Estimates, from a fitted model

# ML-estimated bandgap [electron volts]; ML-estimated fusion temperature [K]
nickel iron oxide Ni0.9Fe0.1O: 3.72 1900
CaIn5O7F3: 4.01 1800
Sr(ScO2)2: 5.49 2400
Rb2MgGe3Se8: 2.15 870
RbKZnSe2: 3.15 1100
orthorhombic BiSCl0.03I0.97 [Pnma]: 1.58 810
monoclinic CsFe0.8Rh0.2Cr2O8 [C2/m]: 1.38 1100
KGeCl3: 3.91 470
palladium cobalt sulfide Pd0.9Co0.1S: 0.62 1200
AgOSY: 2.63 1700
K3Bi2As2P: 0.55 810
CdCu2GeSe3S: 1.50 1100
manganese zinc osmium oxide Mn6ZnOs4O18: 0.89 1500
Ag2.09Mg0.848Zn0.212Ge0.95O4: 2.53 1300
indium aluminum phosphide In0.2Al0.8P: 2.41 1900
Ge6Cl10O7: 5.16 450
TbSeI: 2.78 1600
SrCu0.75Co0.25SeF: 2.18 1400
CsY(TeO3)2: 3.64 1200
Gd4ErHS6O26: 6.68 1200
RbGdZnSe3: 2.85 1500
CdSe0.96S0.04: 1.74 1500
BaTeSe3 [Pnma]: 1.42 990
monoclinic Cs4Sb2CuBr12 [C2/m]: 1.20 770